# Output of a DFT surrogate for possibly hypothetical materials

Calculations on Nb3In in contact with a-HfO2 with ML-DFT (r2SCAN) (remark: a learned potential made the glass) yield an unrelaxed Wad of 1.45 J/m^2.

With ML-DFT (r2SCAN), we obtain for Ga3Lu in contact with a-HfO2 (remark: a learned potential made the glass) an unrelaxed Wad of 1.91 J/m^2.

Calculations on Ta3Pt in contact with a-SiO2 with ML-DFT (r2SCAN) (remark: a learned potential made the glass) yield an unrelaxed Wad of 2.05 J/m^2.

Calculations on TiAg in contact with a-HfO2 with ML-DFT (r2SCAN) (remark: a learned potential made the glass) yield an unrelaxed Wad of 2.19 J/m^2.

With ML-DFT (r2SCAN), we obtain for crystalline Ti3YN4 in contact with a-HfO2 (remark: a learned potential made the glass) an unrelaxed Wad of 1.99 J/m^2.

Calculations on Zr3W on amorphous ZrO2 with ML-DFT (r2SCAN) (remark: a learned potential made the glass) yield an unrelaxed Wad of 3.99 J/m^2.

Calculations on BaRu in contact with a-HfO2 with ML-DFT (r2SCAN) (remark: a learned potential made the glass) yield an unrelaxed Wad of 2.08 J/m^2.

With ML-DFT (r2SCAN), we obtain for crystalline ScZr in contact with a-HfO2 (remark: a learned potential made the glass) an unrelaxed Wad of 4.20 J/m^2.